Machine-learning estimates, not calculations

quartz (O2Si) in P3_221, Mg-Cu pair (Mg_Si–Cu_i) / surrogate HSE / pairing energy (Mg_Si′′ + Cu_i^{•} → (Mg_Si-Cu_i)′, positive means attraction): 2.9 eV
ferroelectric orthorhombic HfO2, complex formed by the Hf self-interstitial and vanadium at an interstitial site / surrogate HSE / pairing energy (Hf_i′′ + vanadium_i′′ → (Hf_i-vanadium_i)′′′′, positive means attraction): 0.62 eV
Si-I, complex formed by H at an interstitial site and vanadium at an interstitial site / ML-estimated HSE / pairing energy (neutral defects, positive means attraction): 2.19 eV
HfO4Zr in Pc, P-P pair (P_Hf–P_Hf), compositionally ordered alloy / ML-estimated HSE / pairing energy (P_Hf′′′ + P_Hf′′′ → (P_Hf-P_Hf)′′′′′′, positive means attraction): -0.1 eV
monoclinic O2Zr, Cd-H pair (Cd_Zr–H_i) / estimated HSE / pairing energy (neutral defects, positive means attraction): 4.56 eV
bixbyite In2O3 in Ia-3, Al-B pair (Al_In–B_In) / surrogate HSE / pairing energy (Al_In^{×} + B_In^{•} → (Al_In-B_In)^{•}, positive means attraction): 0.29 eV
c-BN, Re-Be pair (Re_B–Be_i) / ML-estimated HSE / pairing energy (Fermi energy at the valence band edge, positive means attraction): -2.19 eV
4H-CSi, Bi-Si pair (Bi_C–Si_C) / estimated HSE / pairing energy (neutral defects, positive means attraction): 0.1 eV
α-SnO in P4/nmm, Hf on Sn's site next to interstitial Mn / surrogate HSE / pairing energy (neutral defects, positive means attraction): 0.24 eV
antiferrodistortive O3SrTi, Ca-Fe pair (Ca_Ti–Fe_Sr) / ML-HSE / pairing energy (neutral defects, positive means attraction): 1.08 eV
2H-MoS2 in P63/mmc, Be on Mo's site next to Fe on Mo's site / estimated HSE / pairing energy (Be_Mo′′′ + Fe_Mo^{×} → (Be_Mo-Fe_Mo)′′′, positive means attraction): -0.09 eV
zinc-blende AsGa, Cu-Mg pair (Cu_Ga–Mg_Ga) / surrogate HSE / pairing energy (Cu_Ga^{×} + Mg_Ga′ + h⁺ → (Cu_Ga-Mg_Ga)^{×}, positive means attraction): 0.16 eV
α-quartz GeO2 in P3121, C on O's site next to Ga on Ge's site / ML-HSE / pairing energy (C_O^{•••} + Ga_Ge^{•} → (C_O-Ga_Ge)^{••••}, positive means attraction): 4.7 eV
hexagonal La2O3 in P-3m1, Ga on La's site next to interstitial O / ML-HSE / pairing energy (Ga_La^{×} + O_i′′ → (Ga_La-O_i)′′, positive means attraction): 0.61 eV
alpha-Al2O3 in R-3c, complex formed by a Mo atom occupying an Al lattice site and vanadium at an interstitial site / surrogate HSE / pairing energy (Mo_Al^{×} + vanadium_i^{•} → (Mo_Al-vanadium_i)^{•}, positive means attraction): 1.24 eV
wurtzite GaN in P63mc, Ga on N's site next to Te on N's site / ML-estimated HSE / pairing energy (Ga_N′ + Te_N^{•} → (Ga_N-Te_N)^{×}, positive means attraction): 0.83 eV